rhombohedral Ac₃FeGe₉TeRh₅ (No. 166) by ML-DFT-r2SCAN => elastic stiffness C12 81 GPa
tetragonal Y₃C₂N₆ (No. 139) by ML-DFT-r2SCAN => elastic stiffness C12 112 GPa
La2CrIrS6 (P21/c) by ML-DFT-r2SCAN => elastic stiffness C12 68 GPa
hexagonal CaPt₂Ga (No. 194) by ML-DFT-r2SCAN => elastic stiffness C12 95 GPa
TiRhC (C2/m) by ML-DFT-r2SCAN => elastic stiffness C12 169 GPa
monoclinic La₆IrSe₅ (No. 12) by ML-r2SCAN+rVV10 => elastic stiffness C12 43 GPa
Sr4Ca3MgIn16Pd8 (P63/mmc) by ML-DFT-r2SCAN => elastic stiffness C12 46 GPa
triclinic C₂₀H₂₈F₂O₄ (No. 2) by ML-r2SCAN+rVV10 => elastic stiffness C12 8 GPa